Estimates, from a fitted model

Each compound, then its ML-estimated volume per atom [Å³]
Co1.3Mn2.7N | 11.10
CuPtS₂Sb | 18.82
Lu4Te11SeO30 | 14.94
FeH11Se2O13 | 10.10
CsSe2C2O6F6 [P-1] | 16.02
EuF₂₂Gd₆Rb₂ | 14.76
Eu₂Ge₂O₇Sr | 15.47
As₇Ba₄Rb₅Si₂ | 33.6
FKO₆SrTa₂ | 14.73
Ag₂BeHgIr₂O₇ | 12.36
Cs₄K₂O₈Si₂Zn | 19.31
La₇Ni₁₇P₁₂ | 15.35
NaAg2SbTe3F18 | 15.58
Cs₂CuH₈O₅SiV₂ | 12.89
Na₂O₁₄Tl₁₄Zr₃ | 19.84
OsBr4 | 29.1
F₁₄H₂Sb₂Zn [#62] | 13.21
MgTe₄Tm₂ | 32.9
C4H9Er2Si | 9.58
AsF₄Na | 15.07
K₃Mo₂O₉Pr | 17.21
CaO₇P₂Zn [#14] | 11.76
FeI₅Sr [#14] | 39.3
Eu₀.₇₇Sn₀.₂₃Ta₃S₆ | 20.0
Ca₂F₂MgO₂ | 12.65
CuO₆Pr₂Ru | 12.19
Rb2Ni3N24 | 15.06
GaSm₃Y | 29.7
Al₂C₆Cl₆Cs₁₂Se₃ [#14] | 33.7
AgAs₂O₇Tb | 13.88
K2Pd0.2Co0.8Cl4 [P4/mmm] | 28.1
SrLuCrO4 | 12.50